Compound  Method  Remark  Effective workfunction Φ_eff [eV]
crystalline Zr₃HfN₄ in contact with a-ZrO₂  ML-r²SCAN  a learned potential made the glass; this method failed a lab check  3.44